Machine-learning estimates, not calculations

We ran ML-predicted HSE06 on La on Hf's site next to interstitial N in monoclinic HfO2 (space group P21/c) and found that its binding energy of the complex (energy cost of separating the pair) for neutral pair from neutral constituents is 2.55 eV.
We ran estimated HSE06 on Ge on Si's site next to a vacancy of Si in 3C-SiC (space group F-43m) (remark: shallow levels aren't counted) and found that its acceptor level (0/1-) below Ec is 0.81 eV.